Estimates, from a fitted model

# ML-estimated formation enthalpy of Cl1 Sc1 Te1: -1.8 eV per atom
The room-temperature ML-estimated bulk modulus B in Ti3AlO is 145 GPa.
Just to confirm, the room-temperature ML-estimated thermal conductivity of Ca0.94Mg0.06CO3 is 4.09 W/(m K).
# ML-estimated volume per atom of Tl2AgS3I: 27.6 Å³/atom